Calculated results with some random noise added

At the approximate HSE06 level, a Fe atom occupying a Ga site paired with an In atom occupying a Ga site in wurtzite GaN shows a binding energy for all-neutral constituents of -0.35 eV. At the approximate HSE06 level, the nearest-neighbour pair of the C interstitial and the C-on-Si substitution in 4H-SiC shows a stabilization energy of the pair in C_Si(0) + C_i(0) → C_Si–C_i(0) of 3.53 eV.